Neural-network predictions for materials that may not exist

We ran ML-r2SCAN+rVV10 on Cmcm NiB(110) on P-4m2 InGaAs2(100) [zincblende (110)] and found that its dipole potential step across the interface is 0.14 eV. When tetragonal Al$_{2}$CCo$_{4}$Mn$_{2}$ (space group I4/mmm) is calculated with ML-DFT-r2SCAN, the ω$_{p}$,max is 3.47 eV. When hexagonal Ho$_{6}$RhSi$_{2}$ (space group P$\bar{6}$2m) is calculated with ML-r2SCAN+rVV10, the stiffness matrix element C$_{13}$ is 58 GPa. We ran ML-r2SCAN+U on tetragonal AlBr$_{6}$Fe$_{8}$O$_{16}$Sr$_{9}$ (space group P$\bar{4}$m2) and found that its stiffness matrix element C$_{66}$ is 52.7 GPa. When orthorhombic CdCuMg$_{14}$O$_{16}$ (space group Pmmm) is calculated with ML-r2SCAN shifted to the HSE06 gap, the birefringence Δn at long wavelengths is 0.110. When Ba2AcPaO6 (space group P21/c) is calculated with ML-DFT-r2SCAN, the estimated SOC-corrected minimum direct gap is 3.41 eV. When tetragonal sodium zinc orthosilicate (space group I$\bar{4}$) is calculated with ML-DFT-r2SCAN, the frequency ω of the strongest infrared-active mode is 908 cm^-1. We ran ML-r2SCAN+rVV10 on Pnma Co2Si(001) on Fm-3m Ca(111), fit 2 and found that its junction contact potential is 1.65 eV.